formula	space group	case	functional	ionization energy [eV]
Cu$_{2}$(NH$_{2}$)F$_{3}$	C2	(110) face	ML-r2SCAN	5.84